All values below are estimates from a machine-learned model of what the named method would give, not calculations or measurements. Some random noise has been added.

Density functional theory with ML-r2SCAN puts the segregation energy (minimum dopant energy over interface sites minus its energy within the semiconductor) for Sn substituting for Si at the PtGa2/SiGe(110) interface (remark: an idealized interface) at -0.56 eV.
Using ML-r2SCAN, we find that the film-substrate work of separation (including relaxation, with the impurity remaining on the surface where it is more stable) for the Rh(001)/rhombohedral trifluoride-type AlF3(10-10) interface after the addition of 1.3e15 Si atoms per square centimetre (remark: not checked against measurements) is 0.06 J/m2.
In the ML-r2SCAN description of the N_i defect where amorphous Nb0.9Ti0.1O2.45 meets SiGe(001) (remark: an idealized interface; a learned potential made the glass), the interface segregation energy is -1.7 eV.
For substitutional Cl on the C site as a nearest neighbour of a single N interstitial in 4H-SiC, the ML-HSE06 complex binding energy (sum of the two neutral formation energies minus that of the neutral pair) is 2.9 eV.
What does ML-r2SCAN+rVV10 give for the work of separation after relaxation of V(110) on V-ended 211 MAX-type V2AlC(0001) with H at a dose of 1.2e15 cm^-2 trapped beneath the film (remark: this method has passed no lab check, and failed one on pairs that react)? 4.1 J/m².
Note on an interface between YSi and Ge(001) containing N on a host lattice site (remark: an idealized interface): segregation energy (best interface site versus semiconductor bulk, negative values favour pile-up) with ML-r2SCAN is -4.1 eV.
ML-HSE06 predicts the stepwise interstitial binding energy for Pd at an interstitial site trapped by the vacancy-centred BiV cluster in silicon (remark: all defects neutral) to be about 2.9 eV.
Result for In(101) on sinoite-type Si2N2O(010) with an amount of H equivalent to 1.22 ML between them (remark: this method failed its lab check), ML-r2SCAN+rVV10 level, relaxed work of adhesion: 0.2 J/m².
The value we adopt for the ML-r2SCAN relaxed work of separation (cost per unit area of detaching the film, with the impurity on the more favourable face) of Cu(111)/N-ended TaN(10-12) (tungsten carbide structure) with N at an areal density of 5.8 nm^-2 between film and substrate (remark: not checked against measurements) is 0.9 J/m2.
Entry for substitutional Cl on the Sb site and a single Zn atom replacing Ga in adjacent positions in the zinc-blende GaSb lattice (remark: all defects neutral): ML-HSE06 binding energy = 1.37 eV.
For one Ag atom in an interstitial position as a nearest neighbour of S substituting for Si in SiGe (F-43m), the binding energy (energy released when two neutral defects form a neutral pair) expected from ML-HSE06 is 1.24 eV.
Density functional theory with ML-r2SCAN puts the segregation energy per atom (most stable interface position minus a position inside the semiconductor) for the Bi-on-Si substitution at the interface of PdGe on Si(111) (remark: an idealized interface) at -1.1 eV.
The ML-r2SCAN interfacial segregation energy (energy at the preferred interface site, taking the semiconductor interior as zero) for the Bi_Si substitutional defect located at the Si(111)/HfH2 (relaxed from COD 2310961) boundary (remark: an idealized interface) is about -1.2 eV.
In the ML-HSE06 description of the 1NN complex of a single Au atom replacing Sc with the Bi_O substitutional defect in Sc2O3, the pair binding strength (energy by which the neutral pair lies below its separate neutral constituents) is 3.28 eV.
Based on ML-r2SCAN, the segregation energy (energy change on moving the dopant from inside the semiconductor to its most stable interface site) for the F_i defect at an interface site in the TaPt2/Si(001) stack (remark: an idealized interface) is estimated at -1.90 eV.
In the case of S substituting for Si in the interfacial region of ErSi/SiGe(001) (remark: an idealized interface), the dopant segregation energy from ML-r2SCAN is -5.0 eV.
For an interstitial Ag atom and C occupying one N site in adjacent positions in the Si3N4 lattice (remark: all defects neutral), the pairwise binding energy expected from ML-HSE06 is about 4.3 eV.
